Machine-learning estimates, not calculations

Q: What does ML-r²SCAN+rVV10 give for 3C-Ag(110) on tetragonal Pt2Si(112)?
A: The work of interfacial separation is 2.55 J m⁻².

Task: estimate the ML-r²SCAN+rVV10 result for rhombohedral GaBO3(10-14) on orthorhombic GeS(100).
Answer: work of interfacial separation 0.45 J m⁻²

Task: estimate the ML-r²SCAN+rVV10 result for orthorhombic SiSe2(010) on tetragonal Ba3In2O6(001).
Answer: work of interfacial separation 0.25 J m⁻²

Task: estimate the ML-r²SCAN+rVV10 result for hexagonal Sm(0001) on tetragonal CdZnTe2(112) [zincblende (110)] (remark: this method failed a lab check: work of separation).
Answer: work of interfacial separation 1.65 J m⁻²

Task: estimate the ML-r²SCAN+rVV10 result for Os(0001) deposited on monazite-type LaPO4(010) (remark: this method failed a lab check: a work of adhesion's change between two substrates).
Answer: work of separation (WoS) 0.65 J m⁻²

Q: What does ML-r²SCAN+rVV10 give for tetragonal LiOH(001) on rhombohedral LaAlO3(11-20)?
A: The work of interfacial separation is 0.56 J m⁻².

Task: estimate the ML-r²SCAN+rVV10 result for RuAl(110) deposited on litharge-type SnO(001) (remark: this method failed a lab check: a work of adhesion's change between two substrates).
Answer: work of separation (WoS) 1.58 J m⁻²

Task: estimate the ML-r²SCAN+rVV10 result for monoclinic TaSb2(10-1) on orthorhombic Mo2C(010).
Answer: work of interfacial separation 2.36 J m⁻²